Estimated by a model fitted to DFT

Task: estimate the estimated r2SCAN+rVV10 result for cubic SrPd2(111) deposited on cubic silver oxide (110) (remark: this method failed a lab check: work of separation).
Answer: work of separation 2.92 J/m²